Surrogate-model predictions

Task: estimate the estimated r²SCAN+rVV10 result for YSi(010) on a CaPtO3(010) substrate (remark: this method failed a lab check: work of separation).
Answer: ideal work of separation 4.65 J/m2

Q: What does estimated r²SCAN+rVV10 give for BaSiF6(11-20) on a RbLuSe2(0001) substrate?
A: The ideal work of separation is 0.33 J/m2.